# Output of a DFT surrogate for possibly hypothetical materials

orthorhombic Sc5RhAu6 intermetallic (space group Immm), V(Sc)^{×}, at the Sc-rich extreme
functional: ML-DFT-r2SCAN
variation of the total magnetic moment: 0.00 μB

tetragonal lead molybdenum tin oxide Pb4MoSn3O12 (space group I4mm), V(Mo)^{×}, at the Mo-rich extreme
functional: ML-DFT-r2SCAN
variation of the total magnetic moment: 1.36 μB

tetragonal CuIn3P2Pd2 (space group P-4m2), V(P)^{×}, at the P-rich extreme
functional: ML-r2SCAN+rVV10
variation of the total magnetic moment: 0.01 μB

Rb3Si2SbS3O3 (space group Cm), neutral O vacancy, O-rich
functional: ML-r2SCAN+rVV10
variation of the total magnetic moment: 0.00 μB

Na3PuO4 (space group Cmmm), neutral O vacancy, O-rich
functional: ML-r2SCAN+U
variation of the total magnetic moment: 0.93 μB

rhombohedral yttrium iron oxide YFeO3 (space group R3c), V(Fe)^{×}, at the Fe-rich extreme
functional: ML-r2SCAN+U
variation of the total magnetic moment: 2.68 μB

tetragonal Ca2Cu3Zn4Al intermetallic (space group P-4m2), V(Al)^{×}, at the Al-rich extreme
functional: ML-DFT-r2SCAN
variation of the total magnetic moment: 0.00 μB

hexagonal BaTaK3 intermetallic (space group P63/mmc), V(Ta)^{×}, at the Ta-rich extreme
functional: ML-r2SCAN+rVV10
variation of the total magnetic moment: 0.78 μB

monoclinic BaRb6K2Si2O21 (space group P21), V(Si)^{×}, at the Si-rich extreme
functional: ML-DFT-r2SCAN
variation of the total magnetic moment: 0.06 μB

LaCrO3 (space group Pnma), neutral Cr vacancy, Cr-rich
functional: ML-DFT-r2SCAN
variation of the total magnetic moment: 2.02 μB

orthorhombic Y5Zn2In4 intermetallic (space group Pbam), V(Y)^{×}, at the Y-rich extreme
functional: ML-DFT-r2SCAN
variation of the total magnetic moment: 0.00 μB

hexagonal iridium magnesium carbide Ir2MgC (space group P63/mmc), V(Mg)^{×}, at the Mg-rich extreme
functional: ML-DFT-r2SCAN
variation of the total magnetic moment: 0.00 μB

tetragonal Ba2Y3AgAl4 intermetallic (space group P-4m2), V(Ag)^{×}, at the Ag-rich extreme
functional: ML-DFT-r2SCAN
variation of the total magnetic moment: 0.00 μB

hexagonal titanium bismuth nitride Ti2BiN (space group P63/mmc), V(Bi)^{×}, at the Bi-rich extreme
functional: ML-DFT-r2SCAN
variation of the total magnetic moment: 0.00 μB

tetragonal copper rhodium scandium silicide Cu2Rh5ScSi2 (space group P4/mbm), V(Rh)^{×}, at the Rh-rich extreme
functional: ML-DFT-r2SCAN
variation of the total magnetic moment: 0.00 μB

cubic V15Al intermetallic (space group Pm-3m), Vac(V)^{×}, at the V-rich extreme
functional: ML-DFT-r2SCAN
variation of the total magnetic moment: 1.37 μB

monoclinic SnSi23O48 (space group C2), V(Sn)^{×}, at the Sn-rich extreme
functional: ML-DFT-r2SCAN
variation of the total magnetic moment: 1.06 μB

monoclinic C12H13N3O6 (space group P21), V(N)^{×}, at the N-rich extreme
functional: ML-r2SCAN+rVV10
variation of the total magnetic moment: 0.96 μB

tetragonal SGe2P2 (space group P42mc), V(P)^{×}, at the P-rich extreme
functional: ML-DFT-r2SCAN
variation of the total magnetic moment: 0.98 μB

Zr3SiC (space group Cmcm), neutral C vacancy, C-rich
functional: ML-DFT-r2SCAN
variation of the total magnetic moment: 0.00 μB

cubic zinc iron oxide Zn4Fe6O13 (space group I-43m), V(Zn)^{×}, at the Zn-rich extreme
functional: ML-DFT-r2SCAN
variation of the total magnetic moment: 1.69 μB

EuCu4GeSb2 (space group P4/nmm), neutral Ge vacancy, Ge-rich
functional: ML-DFT-r2SCAN
variation of the total magnetic moment: 0.01 μB

BiTh8O7 (space group Cmmm), neutral Th vacancy, Th-rich
functional: ML-DFT-r2SCAN
variation of the total magnetic moment: 0.00 μB

tetragonal cesium copper oxide CsCu2O4 (space group I41/a), V(O)^{×}, at the O-rich extreme
functional: ML-DFT-r2SCAN
variation of the total magnetic moment: -0.01 μB

cubic ZrPd2Ti intermetallic (space group Fm-3m), V(Pd)^{×}, at the Pd-rich extreme
functional: ML-DFT-r2SCAN
variation of the total magnetic moment: 0.01 μB

TiS2 (space group I-42d), neutral Ti vacancy, Ti-rich
functional: ML-r2SCAN+rVV10
variation of the total magnetic moment: 0.07 μB

triclinic C7H15N3O6 (space group P1), V(C)^{×}, at the C-rich extreme
functional: ML-DFT-r2SCAN
variation of the total magnetic moment: -0.02 μB

cubic calcium nickel oxide CaNi7O12 (space group Im-3), V(O)^{×}, at the O-rich extreme
functional: ML-r2SCAN+U
variation of the total magnetic moment: 2.01 μB

Zr3NiGa2N (space group Fd-3m), neutral Ni vacancy, Ni-rich
functional: ML-DFT-r2SCAN
variation of the total magnetic moment: 0.00 μB

TaRhGe (space group Pnma), neutral Rh vacancy, Rh-rich
functional: ML-DFT-r2SCAN
variation of the total magnetic moment: 0.00 μB

tetragonal titanium yttrium nitride Ti4Y2N (space group I41/amd), V(N)^{×}, at the N-rich extreme
functional: ML-DFT-r2SCAN
variation of the total magnetic moment: 0.02 μB

orthorhombic TmAu3 intermetallic (space group Pmmn), V(Tm)^{×}, at the Tm-rich extreme
functional: ML-DFT-r2SCAN
remark: 4f moments left out
variation of the total magnetic moment: 0.00 μB